Values estimated by a neural network for known or invented materials:

LaHF2 (P63/mmc) | ML-r²SCAN+rVV10 | bulk modulus: 84 GPa
Cu$_2$Ag$_8$In (C2/m, no. 12) | ML-PBEsol | bulk modulus: 115 GPa
Sc3Hf6Ir6PdFe2Bi3Sb6 (P3m1) | ML-r2SCAN | bulk modulus: 141 GPa
Cs$_4$K$_2$LiGa$_2$Sb$_5$ (P$\bar{1}$, no. 2) | ML-r²SCAN+rVV10 | bulk modulus: 15.6 GPa
La3Rh4Sn13 (Pm-3n) | ML-r2SCAN | bulk modulus: 88 GPa
Ru$_5$InC$_2$ (Immm, no. 71) | ML-r2SCAN | bulk modulus: 264 GPa
PdHg$_2$ (P6/mmm, no. 191) | ML-r2SCAN | bulk modulus: 89 GPa
Mn7CoOs7Pd5Rh7 (Cmcm) | ML-r2SCAN | bulk modulus: 226 GPa
Ti$_2$MgAg$_3$Ge$_4$ (P$\bar{4}$m2, no. 115) | ML-r2SCAN | bulk modulus: 97 GPa
MgZrRh$_2$ (P4/mmm, no. 123) | ML-r2SCAN | bulk modulus: 149 GPa
LiAuBr$_4$ (R32, no. 155) | ML-r²SCAN+D4 | bulk modulus: 15.2 GPa
RbTlCaF4 (I4mm) | ML-r²SCAN+D4 | bulk modulus: 37.3 GPa